Learned estimates of DFT results for real and hypothetical materials (not simulated directly).

ML-r2SCAN run on IrSn2/Si(111), with S segregation finished: interfacial energy = 0.34 J/m^2
ML-r2SCAN run on ErZn12/BeTe(001) finished: interfacial energy = 0.50 J/m^2
ML-r2SCAN run on AuAl2/Si(111), with Ba segregation finished: interfacial energy = 0.72 J/m^2
ML-r2SCAN run on Pd2Ge/6H-SiC(0001) finished: interfacial energy = 1.58 J/m^2
ML-r2SCAN run on Nb3Pb on AlGaN2(000-1) finished: interfacial energy = 0.49 J/m^2
ML-r2SCAN run on HfZn2/4H-SiC(000-1) finished: interfacial energy = 0.99 J/m^2
ML-r2SCAN run on SrVO3/AlGaSb2(001) finished: interfacial energy = -1.68 J/m^2
ML-r2SCAN run on BeAu/AlN(0001) finished: interfacial energy = 1.21 J/m^2
ML-r2SCAN run on VN on ZnO(000-1) finished: interfacial energy = -1.00 J/m^2
ML-r2SCAN run on Pd on InAs(110) finished: interfacial energy = -1.14 J/m^2
ML-r2SCAN run on OsB2 on InAs(001) finished: interfacial energy = 1.70 J/m^2
ML-r2SCAN run on ScGa2/AlGaN2(0001) finished: interfacial energy = 0.58 J/m^2